At the ML-r2SCAN level, HgGa₄P₄Se (R3m) shows a modulus of rigidity (G) of 43.3 GPa. According to ML-r2SCAN, Ta₄CoAs (P4/mcc) has a modulus of rigidity (G) of 120 GPa. At the ML-r2SCAN level, Zr₂W₄Al₃C₃ (C2/c) shows a modulus of rigidity (G) of 126 GPa. At the ML-r2SCAN+U level, Y₇TcSi₈O₂₈ (P2₁/m) shows a modulus of rigidity (G) of 63 GPa. At the ML-r2SCAN level, Rb₂ScInO₄ (P3̄m1) shows a modulus of rigidity (G) of 55 GPa. At the ML-r2SCAN+rVV10 level, Ba3TeSeS (P21/m) shows a modulus of rigidity (G) of 18.2 GPa. At the ML-r2SCAN level, Ag₂CdGeS₄ (R3c) shows a modulus of rigidity (G) of 14.4 GPa. According to ML-r2SCAN, Ta₅Zn₂AuC₄ (P3̄m1) has a modulus of rigidity (G) of 103 GPa. According to ML-r2SCAN+rVV10, LiZn₃InS₅ (I4̄) has a modulus of rigidity (G) of 27.0 GPa. According to ML-PBEsol, Zr₂Co₂Si (Cmmm) has a modulus of rigidity (G) of 59 GPa. At the ML-r2SCAN level, Gd₇Sc₈IrO₁₆ (R3m) shows a modulus of rigidity (G) of 50 GPa. According to ML-r2SCAN, ScPt₂O₄ (P2/m) has a modulus of rigidity (G) of 65 GPa.